Approximate values from a learned model for known or invented materials

Within ML-r²SCAN with HSE06 band edges, the interface between ScRh and InAlP₂(110) (remark: this method failed a lab check) is found to have an n-type barrier height of 0.90 eV.
The C_Sb defect in ordered Ga₀.₂₅Al₀.₇₅Sb in P-43m, No. 215 was studied in an ML model of the study of a defect (r²SCAN+rVV10, against HSE06's band edges) (remark: further charges may be stable), where its energy of formation of the defect with the Fermi energy at the gap centre, in the growth limit that favours it equals 1.72 eV.
Within ML-r²SCAN+D3, amorphous Ge31Si6Se63 (remark: a learned potential made the glass) is found to have a formation energy of -0.22 eV/atom.
iodine in hexagonal close-packed cobalt at 500 K was studied in ML-r2SCAN meta-GGA, where its grain boundary segregation free energy equals -1.17 eV.
In1 Mo3 O6 in P6₃22, No. 182 was studied in ML-r2SCAN meta-GGA, where its elastic shear modulus equals 29.6 GPa.
Within ML-r2SCAN meta-GGA, V1 Zn3 in P4/mmm, No. 123 is found to have a plasma energy ħω_p of 3.23 eV.
Mn3 Rh5 S12 Sr1 Zn1 in P2, No. 3 was studied in ML-r2SCAN meta-GGA, where its optical dielectric constant equals 12.6.
Within ML-r²SCAN+rVV10, a (0001)-oriented surface of Cd2 In2 S1 in R-3m, No. 166 is found to have a surface energy γ of 0.55 J m-2.